Q: What does ML-r2SCAN give for Ba5Ge2Si (space group I4/mcm)?
A: The Pugh ratio (K/G) is 1.7.

Q: What does ML-r2SCAN give for ScV24Ga5Ni (space group P2221)?
A: The Pugh ratio (K/G) is 2.5.